Calculated results with some random noise added

Crystal  Space group  Case  Functional  Remark  -1/-3 level relative to the VBM [eV]
monoclinic HfO2  P21/c  Ca_Hf-In_Hf pair  approximate HSE06  the host may rearrange around Ca_Hf–In_Hf(-1)  1.9